These calculated values have been blurred a little, so none is exact.

Method: approximate r²SCAN; property: energy on the Ga site in the fifth atomic layer of GaN relative to the main interface site; structure: scandium substituted for aluminum or gallium at the interface between Al0.25Ga0.75N and the GaN(0001) substrate (2.85 x 10^14 cm^-2); value: about 0.01 eV.
Here the ΔE vs. main interface site (In site, InP atomic layer 1) for beryllium substituted for aluminum or indium at the interface between In0.5Al0.5As and the InP(001) substrate (1.43 x 10^14 cm^-2) is given by approximate HSE as about 0.04 eV.
Question: For Be in place of Ge or Si at the interface of Ge on Si(111) (1.95×10¹⁴ per cm²), what is the substitutional dopant energy in the sixth silicon atomic layer from the interface, referenced to the primary interface site in approximate r²SCAN? Answer: 1.11 eV.
In the approximate r²SCAN description of manganese substituted for aluminum or gallium at the interface between Al0.25Ga0.75As and the GaAs(001) substrate (1.56 x 10^14 cm^-2), the energy at the Ga site in bulk GaAs relative to the main interface site is -0.09 eV.
Approximate r²SCAN | magnesium substituted for gallium or indium at the interface between In0.25Ga0.75N and the GaN(0001) substrate (2.85 x 10^14 cm^-2) | energy at the In site in bulk In0.25Ga0.75N relative to the main interface site | -0.04 eV
